Surrogate-model predictions

Formula, Symmetry, Case, Method, Result
monoclinic HfO2, P21/c, Mn on Hf's site next to Y on Hf's site, ML-HSE06, binding energy (positive if they attract) (between neutral defects) 1.02 eV
4H-SiC, -, H-Ge pair (H_i–Ge_Si), estimated HSE06, binding energy (positive if they attract) (Ge_Si(0) + H_i(+1) → Ge_Si–H_i(+1)) 0.14 eV